Estimates for ideal, clean interfaces

When cubic Ta3Al2C (110) deposited on L12 Ni3Si (110) is calculated with ML-predicted r2SCAN+rVV10, the work of separation is 5.4 J/m².

We ran ML-predicted r2SCAN+rVV10 on P63/mmc Ru(0001) on I41/amd Sn(100) and found that its work of separation is 3 J/m².

We ran ML-predicted r2SCAN+rVV10 on P212121 ZnO2H2(001) on P63/mmc BaNiO3(11-20) and found that its work of separation is 1.1 J/m².

We ran ML-predicted r2SCAN+rVV10 on orthorhombic LaScO3 (100) deposited on perovskite SrBiO3 (010) and found that its work of separation is 2.3 J/m².